{"compound": "η′-Cu6Sn5(110) on cubic Si(111)", "method": "ML-r2SCAN+rVV10", "remark": "this method failed a lab check", "interfacial work of separation [J m-2]": 2.20}